Surrogate-model predictions

When a film of Pd3P2S8(0001) on Ca3AsN(110) is calculated with estimated r2SCAN+rVV10, the W_sep is 0.71 J/m^2.
When a film of SiO2(101) [I-42d] on B(10-11) is calculated with estimated r2SCAN+rVV10, the W_sep is 3.25 J/m^2.
When a film of TaN(10-10) [P-6m2] on cubic C(100) is calculated with estimated r2SCAN+rVV10 (remark: this method failed a lab check: work of separation), the W_sep is 2.99 J/m^2.
When a film of ZnSe(110) on K2SO4(100) is calculated with estimated r2SCAN+rVV10, the W_sep is 0.31 J/m^2.
We ran estimated r2SCAN+rVV10 on a Mg(0001)/BeAl2O4(101) (olivine structure) stack (remark: this method failed a lab check: a work of adhesion's change between two substrates) and found that its W_sep is 1.25 J/m^2.
We ran estimated r2SCAN+rVV10 on Pm-3m LaSn3(110) on Pm-3m ScPt3(100) and found that its W_sep is 3.1 J/m^2.
When a film of Ni3C(10-14) on Pd3S(001) is calculated with estimated r2SCAN+rVV10, the W_sep is 3.39 J/m^2.
When a film of TiN(100) on Zr3Si(100) is calculated with estimated r2SCAN+rVV10, the W_sep is 2.45 J/m^2.
We ran estimated r2SCAN+rVV10 on a film of Ag2GeS3(010) on ZnO(0001)B and found that its W_sep is 1.12 J/m^2.
We ran estimated r2SCAN+rVV10 on a film of Cu2CdSiS4(010) on FeSi2(110) and found that its W_sep is 1.24 J/m^2.
When a film of Nb5Ge3(211) on BaMoO4(101) is calculated with estimated r2SCAN+rVV10 (remark: this method failed a lab check: work of separation), the W_sep is 1.1 J/m^2.
We ran estimated r2SCAN+rVV10 on a film of VIr3(110) on Ca3AsN(100) (remark: this method failed a lab check: work of separation) and found that its W_sep is 2.63 J/m^2.